Machine-learning estimates, not calculations

## monoclinic HfO$_{2}$, F–Li defect pair (F$_{i}$–Li$_{i}$)
ML-estimated hybrid DFT (HSE06) results
E$_{bind}$ (F$_{i}^{-}$ + Li$_{i}^{-}$ ⇌ (F$_{i}$–Li$_{i}$)$^{2-}$, isolated defects minus complex): 0.16 eV

## 4H-SiC, migration of the Au$_{Si}$–V$_{Si}$ pair, q = -2
surrogate hybrid DFT (HSE06) results
migration barrier: 3.55 eV

## α-Al$_{2}$O$_{3}$, Li–N defect pair (Li$_{Al}$–N$_{O}$)
surrogate hybrid DFT (HSE06) results
E$_{bind}$ (Li$_{Al}^{-}$ + N$_{O}^{+}$ ⇌ (Li$_{Al}$–N$_{O}$)$^{0}$, isolated defects minus complex): 2.34 eV